Machine-learning estimates, not calculations

molybdenite (moly disulfide) (P6₃/mmc), Si_Mo-V_S associate by ML-estimated DFT-HSE06 -> Eb for Si_Mo⁻¹ + V_S⁻¹ ⇌ (Si_Mo–V_S)⁻² (isolated defects minus complex) 0.49 eV
bixbyite diindium trioxide, Ca_In-Hf_In associate by ML-predicted DFT-HSE06 -> Eb for Ca_In⁻¹ + Hf_In⁺¹ ⇌ (Ca_In–Hf_In)⁰ (isolated defects minus complex) 0.54 eV
monoclinic zirconium(IV) oxide, Ni_Zr-Sn_Zr associate by estimated DFT-HSE06 (remark: shallow levels aren't counted) -> donor ionization energy (+1/0) 4.6 eV
rutile titanium(IV) oxide, vanadium interstitial migration, charge state +3 by ML-predicted DFT-r2SCAN -> migration barrier 0.93 eV
θ-aluminum(III) oxide, F_O-Zr_Al associate by ML-DFT-HSE06 -> Eb for neutral pair from neutral constituents (isolated defects minus complex) 1.72 eV
HfZrO₄ (hafnium zirconate) (Pc), Ag_Zr-Ca_Zr associate, ordered alloy by surrogate DFT-HSE06 (remark: shallow levels aren't counted) -> acceptor ionization energy (0/-1) 0.79 eV
rhombohedral yttrium oxide fluoride, diffusion of Y-site Na via Y vacancies, charge state -5 by ML-estimated DFT-r2SCAN -> migration barrier 2.67 eV
4H-carborundum, Al_Si-Al_Si associate by estimated DFT-HSE06 (remark: shallow levels aren't counted) -> acceptor ionization energy (0/-1) 0.25 eV